Surrogate-model predictions

Formula  Theory  Remark  Result
hexagonal Cr2AlC (0001) grown on rhombohedral MoS2 (0001)  ML-predicted r2SCAN+rVV10  this method failed a lab check: work of separation  separation work 1.87 J/m2
hcp Os (0001) grown on trigonal SrMg2Sb2 (10-11)  ML-predicted r2SCAN+rVV10  this method failed a lab check: work of separation  separation work 1.59 J/m2
tetragonal Pd4S (110) grown on CsCl-type NdHg (110)  ML-predicted r2SCAN+rVV10  -  separation work 3.26 J/m2
cubic Cu3Au (100) grown on monoclinic HfSe3 (001)  ML-predicted r2SCAN+rVV10  this method failed a lab check: work of separation  separation work 1.43 J/m2
Fm-3m CaS(100) on Pm-3m BaZrO3(110)  ML-predicted r2SCAN+rVV10  -  separation work 0.83 J/m2
P4/mbm Nb3Si2(100) on P42/mmc PtS(101)  ML-predicted r2SCAN+rVV10  this method failed a lab check: work of separation  separation work 3.57 J/m2
cubic PtSn2 (111) grown on InSe (0001) (P63/mmc)  ML-predicted r2SCAN+rVV10  this method failed a lab check: work of separation  separation work 0.31 J/m2
tetragonal WB (001) grown on cubic GaAs (110)  ML-predicted r2SCAN+rVV10  this method failed a lab check: work of separation  separation work 1.56 J/m2
tetragonal Zr9S2 (001) grown on cubic ZrC (100)  ML-predicted r2SCAN+rVV10  -  separation work 2.7 J/m2
cubic RbH (110) grown on hexagonal SrP (10-10)  ML-predicted r2SCAN+rVV10  -  separation work 0.85 J/m2
interface between Al (111) and diamond-structured C (111)  ML-predicted r2SCAN+rVV10  this method failed its lab check  ideal work of separation (W_sep) 0.78 J/m2
trigonal HfTe2 (0001) grown on hexagonal V2AlC (0001)  ML-predicted r2SCAN+rVV10  -  separation work 1.72 J/m2